Machine-learning estimates, not calculations

Q: What does surrogate HSE06 give for a complex of Al at a site normally held by Zr and Zr at an interstitial site at nearest-neighbour separation in baddeleyite (ZrO2)?
A: The binding energy of the pair in charge state -1 is 1.01 eV.

Task: estimate the surrogate HSE06 result for Al on B's site next to Zn on B's site in h-BN in P63/mmc.
Answer: binding energy evaluated at the valence band's top 0.54 eV

Q: What does ML-HSE06 give for the Zn_Ga-C_i complex in β-Ga2O3?
A: The pair binding energy at total charge +1 is 1.34 eV.

Task: estimate the ML-predicted HSE06 result for the Cl_Se-Si_W complex in 2H-WSe2.
Answer: reaction energy gain for Cl_Se(+1) + Si_W(-2) → Cl_Se–Si_W(-1) 1.38 eV

Q: What does ML-predicted HSE06 give for the 1NN complex of a single F interstitial with the C_O substitutional defect in hexagonal La2O3?
A: The energy released by the reaction C_O(0) + F_i(-1) → C_O–F_i(-1) is 0.96 eV.

Q: What does ML-predicted HSE06 give for Ca on Hf's site next to interstitial N in baddeleyite-type HfO2?
A: The binding energy for E_F pinned at the host's own trapped hole's level is 1.04 eV.

Task: estimate the ML-HSE06 result for Re on W's site next to a vacancy of W in bulk 2H-WS2.
Answer: binding energy, neutral complex from neutral partners 1.45 eV

Q: What does ML-HSE06 give for B on Sn's site next to Sb on Sn's site in rutile SnO2?
A: The pair binding energy for a Fermi level at the valence band's top is -0.13 eV.

Task: estimate the surrogate HSE06 result for the Ga_Si-Re_Si complex in α-quartz SiO2.
Answer: energy lowering upon pairing, Ga_Si(-1) + Re_Si(+1) → Ga_Si–Re_Si(0) 1.17 eV

Task: estimate the surrogate HSE06 result for the Be_i-Na_i pair in cubic Sc2O3 in Ia-3.
Answer: binding energy for E_F pinned at mid-gap -0.34 eV

Q: What does ML-predicted HSE06 give for one In atom in place of a host Ga atom and the Ga_Sb substitutional defect side by side in zinc-blende GaSb?
A: The binding energy (positive if they attract) (Ga_Sb(0) + In_Ga(0) → Ga_Sb–In_Ga(0)) is 0.35 eV.

Q: What does ML-predicted HSE06 give for one B atom in place of a host Si atom paired with Pd at a site normally held by Ge at nearest-neighbour distance in zinc-blende SiGe (an ordered alloy)?
A: The stabilization energy of the pair in B_Si(-1) + Pd_Ge(+1) → B_Si–Pd_Ge(0) is 0.48 eV.